Mg2HgSe3 (space group Cc), Fe on Mg's site
functional: ML-r2SCAN+rVV10 with HSE06 band edges
remark: further charges may be stable
trap level Et − Ev (0/1-): 2.48 eV